Estimated by a model fitted to DFT

Task: estimate the ML-predicted HSE06 result for the 1NN complex of C substituting for Hf with the K_i defect in monoclinic HfO2.
Answer: charge-neutral pair binding energy 2.8 eV

Task: estimate the estimated r2SCAN result for S migration by the vacancy mechanism in Ru (P63/mmc) (hcp, on Ru's site, paired with a vacancy of Ru).
Answer: activation energy for migration 1.77 eV

Task: estimate the surrogate HSE06 result for the nearest-neighbour pair of substitutional Ba on the Al site and Te on the O sublattice in theta-Al2O3 (C2/m).
Answer: binding energy (positive if they attract) (between neutral defects) 1.78 eV

Task: estimate the ML-predicted HSE06 result for the 1NN complex of interstitial Cl with one Sr atom in place of a host Zn atom in wurtzite ZnO.
Answer: binding energy (positive if they attract) (Sr_Zn(0) + Cl_i(+1) → Sr_Zn–Cl_i(+1)) 0.19 eV